Estimates, from a fitted model

For each compound: ML-estimated temperature of fusion [K]; ML-estimated highest Raman-active frequency [cm-1]; ML-estimated bulk modulus K [GPa]; ML-estimated shear modulus [gigapascals]; ML-estimated thermal conductivity [W m⁻¹ K⁻¹]
SmAl4Br, 1366, 350, 63, 36, 19.2
CrF6, 259, 850, 11.2, 7.7, 1.57
Sc2Tl (P6_3/mmc), 1730, 220, 73, 38, 5.8
Nd2MnIn4O10, 1909, 650, 162, 61, 2.93
EuIr2, 2123, 180, 174, 67, 11.0
Cd3Fe2BiSbO10, 1442, 690, 157, 53, 2.58
Lu26Ru8Al9, 1402, 290, 85, 39, 2.14
Y6TeS12, 1564, 400, 69, 33, 1.36
Bi2In3SSe (C2/m), 724, 240, 35.9, 14, 0.85
CsZrON, 1591, 820, 68, 30, 2.57
Zn3Li (Fm-3m), 853, 290, 61, 40, 101
AuI3, 504, 180, 13.0, 6.9, 0.71
K4La2PbI2Cl10, 850, 240, 19.7, 9, 0.426
Ba2Al, 880, 190, 17.0, 9, 1.61
AlPPt, 1527, 410, 159, 62, 6.2
Cd2HgTe3, 1140, 160, 40.1, 15, 1.10
Ca1.6934Cd0.0706H2.529I, 1083, 1000, 28.0, 21, 2.26
Gd2SBr4, 1101, 280, 35.2, 16, 0.74
Cd2Ge, 711, 140, 59, 26, 12.1
Sr3H4Br6O20, 697, 1400, 34.1, 17, 1.20
RbGd4In2TeAu, 1444, 170, 46.0, 23, 2.94
Ta9Bi3Te2O33, 1617, 940, 133, 74, 1.77
TmGe2Pd2, 1579, 270, 124, 36, 21.5
Y26In9Ru8, 1313, 210, 70, 33, 1.26
HfSb, 1971, 200, 103, 55, 13.2
Ti2Te3, 1451, 260, 50.1, 31, 1.52
Tb3Al2Si4Ir6, 2152, 450, 176, 90, 17.0
OLi9 (P4/mmm), 601, 440, 18.1, 7.7, 48.4
Cl3OAs, 288, 860, 9.3, 5.7, 1.15
Na3NdI6, 797, 160, 13.0, 6.3, 0.51
Sm2FeClO4, 1863, 630, 112, 49, 4.04
K3Nb2, 687, 240, 11.0, 4.2, 21.1